Please note that all values here are machine-learned estimates of the indicated method's results, not actual calculations or measurements. Some random noise has been added.

The neutral complex binding energy for an adsorbed S atom next to an extra Ta atom on the monolayer in monolayer MoSe2, according to ML-estimated HSE, is 2.09 eV.
The value we adopt for the ML-estimated HSE binding energy (neutral pair from neutral constituents, energy cost of separating the pair) of Fe on Al's site next to Sb on Al's site in wurtzite AlN (P63mc) is about 0.9 eV.
Applied to a defect pair of a Cr interstitial defect and Se replacing O (Cr_i–Se_O) in theta-Al2O3, ML-estimated HSE gives the binding energy (positive if they attract) (between neutral defects) as 0.2 eV.
With exchange and correlation described by ML-estimated HSE, the complex binding energy (> 0 is attractive) for neutral defects for interstitial Cu next to interstitial Pt in anatase TiO2 (I41/amd) is 0.2 eV.
The ML-estimated HSE pair binding energy (neutral pair from neutral constituents, energy cost of separating the pair) for a defect pair of interstitial Co and a Br atom occupying an O lattice site in monoclinic hafnia is -0.3 eV.
Property: Eb for neutral pair from neutral constituents (> 0 is attractive); system: an Al monovacancy paired with Li in an interstitial position in rhombohedral lanthanum aluminium oxide; ML-estimated HSE value: 7.1 eV.
For the Be_Si–H_i pair in β-Si3N4, the ML-estimated HSE E_bind (energy cost of separating the pair) for neutral pair from neutral constituents is 4.5 eV.
In the ML-estimated HSE description of a Se(O)-Cl(O) pair in cubic Y₂O₃, the pairing energy (neutral pair from neutral constituents, positive means attraction) is 0.2 eV.
As for substitutional Ag on the Ga site next to substitutional Ti on the Ga site (AgGa–TiGa) in GaAs, the association energy (neutral pair from neutral constituents, positive means attraction) with ML-estimated HSE comes out at about 1.5 eV.
Question: For a complex of an As substitutional on N and Al at an interstitial site in beta-silicon nitride, what is the binding energy Eb (neutral defects, positive if bound) in ML-estimated HSE? Answer: about 0.9 eV.
Within ML-estimated HSE, the pair dissociation energy (energy needed to split the neutral pair into isolated neutral defects) for the nearest-neighbour pair of the Y-on-Mo substitution and substitutional Sr on the Mo site in monolayer MoSe2 comes to 0.6 eV.
The ML-estimated HSE prediction for the Eb (neutral defects, > 0 is attractive) of a pair made of Au in an interstitial position and Pt in an interstitial position in A-La₂O₃ is about 3.6 eV.
For the complex binding energy for neutral defects (positive = bound) for the (As_N–Si_B) defect complex in c-boron nitride, the ML-estimated HSE value is -0.6 eV.
The predicted E_bind for neutral defects (energy cost of separating the pair) for a vacancy–Ba defect pair (VO–BaMg) in cubic MgO (magnesium oxide) (Fm-3m), using ML-estimated HSE, is about 1.02 eV.
The ML-estimated HSE binding energy Eb for neutral pair from neutral constituents (positive if bound) for Cd on La's site next to F on O's site in rhombohedral LaAlO3 (R-3c) is 4.78 eV.
The binding energy of the complex (positive means attraction) for neutral defects for a germanium-on-molybdenum substitution complexed with a silicon-on-sulfur substitution in 2H-molybdenum(IV) sulfide (P6₃/mmc), according to ML-estimated HSE, is 0.8 eV.
Next is a nearest-neighbor Bᵢ–Au_Zn pair in ZnSe, where ML-estimated HSE puts the E_bind for neutral defects (isolated defects minus complex) at 3.7 eV.
